This document contains no calculations or measurements, only machine-learned estimates of what each named method would give. Some random noise has been added.

The relaxed work of separation (impurity left on the energetically preferred surface) obtained with surrogate r2SCAN+rVV10 for a film of Ir (111) on anti-CdI2-type Ta2C (0001) with an amount of nitrogen equivalent to 1/4 ML at the interface (remark: this method has passed no lab check, and failed one on pairs that react) is about 4.5 J/m^2.
We report the surrogate hybrid DFT (HSE06) pair binding energy for neutral defects (> 0 is attractive) for a Mo_i-Na_i pair in 3C-gallium(III) phosphide as 0.7 eV.
For Ta (110) bonded to Al2O3 (100) (β-gallia type) with 0.89 ML of sulfur in between (remark: this method failed a lab check: a work of adhesion's change between two substrates), the relaxed work of adhesion at the surrogate r2SCAN+rVV10 level of theory is 0.5 J/m^2.
Here the solute segregation energy (energy with the dopant at its preferred interface site less that with it in the semiconductor) for beryllium on the Si sublattice located at the Si (001)/Mo3Ge (A15) boundary (remark: an idealized interface) is given by surrogate DFT (r2SCAN) as about -2.1 eV.
Density functional theory with surrogate DFT (r2SCAN) puts the bulk-to-interface transfer energy (dopant energy at the best interface site minus that in the semiconductor) for the boron-on-Si substitution at the interface that Si (001) forms with HfH2 (remark: an idealized interface) at about -0.8 eV.
Surrogate hybrid DFT (HSE06) predicts the pair binding energy (positive means attraction) for neutral pair from neutral constituents for a pair made of a Se atom occupying an As lattice site and a Ru atom occupying an In lattice site in CuAu-I ordered In$_{0.5}$Ga$_{0.5}$As (P-4m2, an ordered alloy) to be about 0.2 eV.
Using surrogate r2SCAN+rVV10, we find that the relaxed adhesion energy (work per area to split the interface, minimized over which surface keeps the impurity) for Pd (111) in contact with Si3N4 (10-10) (β-silicon nitride type) across an interface containing 7.9 atoms of carbon per square nanometre (remark: this method failed its lab check) is 2.1 J/m^2.
In this work, the minimum segregation energy (interface minus semiconductor interior, at the most favourable site) for copper at an interstitial site at the interface that Si (001) forms with ZrGe2 (remark: an idealized interface) at the surrogate DFT (r2SCAN) level is about -1.6 eV.
For a system consisting of Pd (001) on rutile-type RuO2 (101) with 7.5 atoms of carbon per square nanometre between them (remark: this method has passed no lab check, and failed one on pairs that react), the surrogate r2SCAN+rVV10 relaxed separation energy per unit area is 1.83 J/m^2.
What does surrogate hybrid DFT (HSE06) give for the interstitial-to-cluster binding energy of a dopant-vacancy complex of composition InV in diamond-cubic germanium with one platinum atom in an interstitial position attached (remark: all defects neutral)? 3.1 eV.
Note that the surrogate hybrid DFT (HSE06) total binding energy (fully separated minus clustered, neutral charge states throughout) for a monovacancy with one S and one Sb substituted in its first shell in diamond-cubic germanium (Fd-3m, No. 227) is 4.04 eV.
With exchange and correlation described by surrogate hybrid DFT (HSE06), the stepwise interstitial binding energy for an interstitial ruthenium atom attached to a monovacancy with four Sb substituted in its first shell in diamond cubic silicon (Fd-3m, no. 227) (remark: all defects neutral) is about 1.1 eV.
The surrogate DFT (r2SCAN) data give the dopant segregation energy (positive if the dopant prefers the semiconductor interior to every interface site) for TaSi2 on SiGe (110) with an interstitial oxygen atom at the interface (remark: an idealized interface) as -0.7 eV.
The surrogate hybrid DFT (HSE06) data give the association energy for neutral defects (positive = bound) for the manganese-titanium pair (Mn_i–Ti_Si) in diamond cubic Si (Fd-3m) as about 1.8 eV.
We report the surrogate r2SCAN+rVV10 interfacial work of separation (both surfaces relaxed, impurity retained by the one that binds it more strongly) for the In (101)/HfO2 (100) (polar orthorhombic hafnia type) interface with carbon at 1/4 monolayer coverage (remark: this method failed a lab check: a work of adhesion's change between two substrates) as 0.7 J/m^2.
